1. tetragonal AgGaS2(110) covered by rhombohedral Bi2Te2S(0001): ML-r2SCAN+rVV10 with HSE06 band edges valence band offset Ev(Bi2Te2S) − Ev(AgGaS2) 0.8 eV
2. triclinic TiGe3O8 (P-1, #2), germanium-site thorium: ML-r2SCAN with HSE06 band edges (remark: further charges may be stable) E(0/1-) - E_VBM 4.0 eV
3. two-layer Nb2CS2 slab: ML-r2SCAN+rVV10 (remark: this method failed a lab check) work of adhesion (Wad) 0.38 J m⁻²
4. Fm-3m KCl(100) on Fd-3m ZnGa2O4(100): ML-r2SCAN+rVV10 with HSE06 band edges valence band offset Ev(KCl) − Ev(ZnGa2O4) 0.0 eV
5. orthorhombic La4NpZn2SeO2 (Pbam, #55): ML-DFT-r2SCAN bulk modulus K 68 GPa
6. Ba2BiTaS6 (C2/m): ML-r2SCAN+rVV10 average electron effective mass 0.3 m0
7. tetragonal Ti3In14Ni24Pt3 (P4/mmm, #123): ML-DFT-r2SCAN plasma energy ħω_p 3.0 eV
8. orthorhombic CaBr2(110) with a hexagonal ScB2(11-20) overlayer: ML-r2SCAN+rVV10 with HSE06 band edges (remark: this method failed a lab check) n-SBH 2.0 eV
9. orthorhombic AcSc2O4 (Cmcm, #63), (131) surface: ML-DFT-r2SCAN specific surface energy 1.0 J m⁻²
10. orthorhombic PdRe2O8 (Aea2, #41): ML-DFT-r2SCAN average electron effective mass 4 m0
11. Al28.2Na19.6O52.2 glass: ML-r2SCAN+rVV10 (remark: a learned potential made the glass) Young's modulus E 81 GPa
12. rhombohedral FeRh4Ag2Al (R-3m, #166), (01-18) surface: ML-DFT-r2SCAN specific surface energy 1.8 J m⁻²
13. monoclinic Ba3Fe2TiO9 (Cc, #9): ML-DFT-r2SCAN high-frequency dielectric constant 7.6
14. orthorhombic Y2Co4BiSbSe10 (Iba2, #45): ML-r2SCAN+rVV10 shear modulus G 31 GPa
15. orthorhombic Zr3Ti2Zn8Co3 (Fddd, #70), (001) surface: an ML model of the study of adsorption in HSE06 (starting from r2SCAN+rVV10's structures) CO adsorption energy (HSE06) -2.4 eV
16. monoclinic K2ZrGe2O7 (C2/c, #15), oxygen vacancy (V_O) diffusion, ion charge: -2, path: the easiest: ML-r2SCAN on a learned potential's paths activation barrier for hopping 0.6 eV
17. Ba0.5Sr0.5TiO3/BiSc0.25In0.75O3 on KNb0.75Sb0.25O3(001): an ML model of a dielectric-dependent hybrid + spin-orbit coupling (remark: this method failed a lab check) valence band offset Ev(Ba0.5Sr0.5TiO3) − Ev(BiSc0.25In0.75O3) -0.6 eV
18. Zr3Ru on amorphous Al2O3: ML-DFT-r2SCAN (remark: a learned potential made the glass) rigid work of separation 3.4 J m⁻²
19. Ni-P-B metallic glass (20 at.% P and 4 at.% B, balance Ni): ML-DFT-r2SCAN (remark: a learned potential made the glass; the modulus is about 15% above a fully relaxed glass's) Young's modulus E 120 GPa
20. calcium ferrite-type SrIn2O4(001) on top of cuprite Cu2O(110): ML-r2SCAN+rVV10 (remark: this method failed a lab check) ideal work of separation (W_sep) 1.4 J m⁻²
21. F-43m BeTe(100) on Fm-3m PbF2(111): ML-r2SCAN+rVV10 (remark: this method failed a lab check) ideal work of separation (W_sep) 1.1 J m⁻²
22. orthorhombic Ba2CaCu2Mg2 (Immm, #71), (001) surface: ML-r2SCAN+rVV10 specific surface energy 0.4 J m⁻²
23. AlGa3N4 (Cm), Zr on Al's site: ML-r2SCAN with HSE06 band edges (remark: further charges may be stable) E(1+/0) - E_VBM 3.6 eV
24. orthorhombic Na2CuPuF8 (Pmmm, #47): ML-DFT-r2SCAN predicted energy gap 1.0 eV
25. Si0.34375Ge0.65625/Si0.0625Ge0.9375 on Sn(110): ML-HSE06 + spin-orbit coupling (remark: this method failed a lab check) valence band offset Ev(Si0.34375Ge0.65625) − Ev(Si0.0625Ge0.9375) -0.1 eV
26. tetragonal RbNaBa5Nb8O26 (P4/mmm, #123): ML-DFT-r2SCAN formation energy -3.0 eV atom⁻¹
27. rhombohedral Na6TaO6 (R-3, #148): ML-DFT-r2SCAN formation energy -2.0 eV atom⁻¹
28. amorphous Ta56La38Ti6 oxide: ML-DFT-r2SCAN (remark: a learned potential made the glass) static dielectric constant 21
29. Ba0.5Pb0.5TiO3/K0.5Ag0.5Nb0.75Sb0.25O3 on SrSn0.5Ti0.5O3(001): an ML model of a dielectric-dependent hybrid + spin-orbit coupling (remark: this method failed a lab check) conduction band offset Ec(K0.5Ag0.5Nb0.75Sb0.25O3) − Ec(Ba0.5Pb0.5TiO3) -0.3 eV
30. Pm-3m RuAl(110) on I41/amd Sn(110): ML-r2SCAN+rVV10 (remark: this method failed a lab check) ideal work of separation (W_sep) 2.8 J m⁻²
31. AsSbSe glass (atomic ratio As:Sb:Se = 21:43:36): ML-DFT-r2SCAN (remark: a learned potential made the glass) static dielectric constant 30
32. β-Al0.5In0.25Ga1.25O3/β-Al0.5Ga1.5O3 on β-Al0.5Ga1.5O3(010): an ML model of a dielectric-dependent hybrid + spin-orbit coupling (remark: this method failed a lab check) conduction band offset Ec(β-Al0.5Ga1.5O3) − Ec(β-Al0.5In0.25Ga1.25O3) 0.3 eV